Estimates, from a fitted model

ML-estimated electron affinity [eV]:
S0.09Se0.91, 4.07
SrAg2GeSe4, 4.32
Na8Zn3Ir2O11, 3.36
germanous oxide, 3.72
H6CPbNF3, 2.45